ML estimates for known or invented materials.

* rhombohedral SiAsSe3 (R-3, rhombohedral): ML-r2SCAN+rVV10 and r2SCAN centre of the most intense infrared absorption band 397 1/cm
* YAgOTe (P4/nmm): ML-r²SCAN centre of the most intense infrared absorption band 354 1/cm
* rhombohedral Al2BiSb (R3m, rhombohedral): ML-r2SCAN+rVV10 and r2SCAN centre of the most intense infrared absorption band 295 1/cm
* Mn3PdF8 (Pn-3): ML-r2SCAN+U and HSE06 centre of the most intense infrared absorption band 348 1/cm
* Sr13P2H6Br6 (P3m1): ML-r2SCAN+rVV10 and r2SCAN centre of the most intense infrared absorption band 595 1/cm
* KRbMnF6 (P4/nmm): ML-PBEsol+U centre of the most intense infrared absorption band 601 1/cm
* orthorhombic ordered Y7Se3.5S7.5 (Immm, orthorhombic): ML-r2SCAN+rVV10 and r2SCAN centre of the most intense infrared absorption band 248 1/cm
* orthorhombic RaCo2SnS4 (I222, orthorhombic): ML-r²SCAN centre of the most intense infrared absorption band 295 1/cm
* Cs2NiH6 (Fm-3m): ML-r²SCAN centre of the most intense infrared absorption band 1598 1/cm
* BaCd2CaS4 (P2/m): ML-r2SCAN+rVV10 and r2SCAN centre of the most intense infrared absorption band 157 1/cm
* rhombohedral LiRhF6 (R-3, rhombohedral): ML-r2SCAN and HSE06 centre of the most intense infrared absorption band 589 1/cm
* rhombohedral GdZn2SbO6 (R3, rhombohedral): ML-r²SCAN centre of the most intense infrared absorption band 409 1/cm
* triclinic C6Si12MnO14P2 (P-1, triclinic): ML-r2SCAN+U+rVV10 and HSE06 centre of the most intense infrared absorption band 993 1/cm
* cubic PdCa8O8 (Fm-3m, cubic): ML-r²SCAN centre of the most intense infrared absorption band 299 1/cm
* monoclinic Ca2ZrO4 (C2/m, monoclinic): ML-r²SCAN centre of the most intense infrared absorption band 259 1/cm
* Ca3Ho2In2PtO10 (C2/m): ML-r2SCAN and HSE06 centre of the most intense infrared absorption band 361 1/cm